# Neural-network predictions

ML-r²SCAN run on SnSe₂ (Fd-3m), neutral Sn-site vacancy (V(Sn)), at the Sn-rich extreme finished: formation energy = 3.13 eV
ML-r²SCAN run on Ti₂SiN₄ (Pm), neutral Si-site vacancy (V(Si)), at the Si-rich extreme finished: formation energy = 5.88 eV
ML-r²SCAN run on Nb₁₀N₇ (C2/m), neutral Nb-site vacancy (V(Nb)), at the Nb-rich extreme finished: formation energy = 1.97 eV
ML-r²SCAN run on YNiCu (Cmcm), neutral Y-site vacancy (V(Y)), at the Y-rich extreme finished: formation energy = 3.22 eV
ML-r2SCAN+rVV10 run on SmAgTe₂ (P2/m), neutral Ag-site vacancy (V(Ag)), at the Ag-rich extreme finished: formation energy = 0.44 eV
ML-r²SCAN run on ZrTa₃N₄ (Cmmm), neutral N-site vacancy (V(N)), at the N-rich extreme finished: formation energy = 1.27 eV
ML-r²SCAN run on K2SrSiO4 (Pc), neutral O vacancy, O-rich finished: formation energy = 5.98 eV
ML-r²SCAN run on La₂Cu₆Ti₇TaO₂₄ (R-3), neutral O-site vacancy (V(O)), at the O-rich extreme finished: formation energy = 4.30 eV
ML-r²SCAN run on TmTi₂N₂ (P4/mnc), neutral N-site vacancy (V(N)), at the N-rich extreme finished: formation energy = 4.36 eV
ML-r2SCAN+U run on K6Co2O7 (P21/c), neutral K vacancy, K-rich finished: formation energy = 3.50 eV
ML-r²SCAN run on In₂SnTe (Pmma), neutral Te-site vacancy (V(Te)), at the Te-rich extreme finished: formation energy = 2.08 eV
ML-r²SCAN run on FeNiGa₂ (P4/mmm), neutral Fe-site vacancy (V(Fe)), at the Fe-rich extreme finished: formation energy = 0.10 eV
ML-r²SCAN run on Pt₂CrAl (P4/mmm), neutral Pt-site vacancy (V(Pt)), at the Pt-rich extreme finished: formation energy = 2.18 eV
ML-r²SCAN run on Cu2Al9 (P21/c), neutral Cu vacancy, Cu-rich finished: formation energy = 0.88 eV
ML-r²SCAN run on C₂₀H₁₃ClO₃ (P-1), neutral O-site vacancy (V(O)), at the O-rich extreme finished: formation energy = 2.80 eV
ML-r²SCAN run on Zr2Sc (I4/mmm), neutral Zr vacancy, Zr-rich finished: formation energy = 2.08 eV
ML-r²SCAN run on Ba2Fe2Ge2N (C2/m), neutral N vacancy, N-rich finished: formation energy = 2.54 eV
ML-r²SCAN run on Ta2AlC (P63/mmc), neutral Al vacancy, Al-rich finished: formation energy = 3.04 eV
ML-r2SCAN+rVV10 run on Ag₂AuSbTe₄ (I-42m), neutral Au-site vacancy (V(Au)), at the Au-rich extreme finished: formation energy = 0.26 eV
ML-r²SCAN run on CrRuRhSb (F-43m), neutral Sb-site vacancy (V(Sb)), at the Sb-rich extreme finished: formation energy = 2.76 eV
ML-r2SCAN+rVV10 run on InCrSe₃ (Pnma), neutral In-site vacancy (V(In)), at the In-rich extreme finished: formation energy = 3.31 eV
ML-r²SCAN run on Sn₃Mg₂Nb₃N₈ (Im-3m), neutral N-site vacancy (V(N)), at the N-rich extreme finished: formation energy = 0.15 eV
ML-r²SCAN run on SiS₂ (Pbcn), neutral Si-site vacancy (V(Si)), at the Si-rich extreme finished: formation energy = 4.09 eV
ML-r²SCAN run on Na₈Cd (I4/mmm), neutral Na-site vacancy (V(Na)), at the Na-rich extreme finished: formation energy = 0.36 eV